Machine-learning estimates, not calculations

The +1 state of interstitial Zr atoms in ZnSe (zinc-blende) was studied in ML-predicted HSE06, where its diffusion barrier equals 1.42 eV. Migration of interstitial Co in ZnTe [F-43m] (zinc-blende, charge 0) was studied in surrogate r2SCAN, where its rate-limiting migration barrier equals 0.25 eV. The S interstitial in the +1 charge state in SiC (4H) was studied in ML-estimated r2SCAN, where its migration barrier equals 1.95 eV. The interstitial Ar atom, q = 0 in AlN (wurtzite) was studied in ML-r2SCAN, where its migration barrier equals 0.88 eV. Migration of interstitial Br in BAs [F-43m] (zinc-blende, charge -1) was studied in estimated r2SCAN, where its diffusion barrier equals 1.48 eV. Within ML-estimated r2SCAN, Ta_int^+4 in AlAs (zinc-blende) is found to have a migration barrier of 2.21 eV. The I_O-V_O pair, q = -1 in Sc2O3 [Ia-3] (bixbyite) was studied in estimated HSE06, where its energy barrier for diffusion (excluding formation) equals 3.58 eV. Within ML-estimated r2SCAN, Pt_int(0) in cuprite Cu2O is found to have a rate-limiting migration barrier of 0.77 eV. The Cr interstitial in the +2 charge state in ZnO [P63mc] (wurtzite) was studied in ML-predicted r2SCAN, where its activation energy for migration equals 0.89 eV. Within surrogate HSE06, migration of interstitial He in Ga2O3 [C2/m] (β-phase, charge 0) is found to have a rate-limiting migration barrier of 0.5 eV.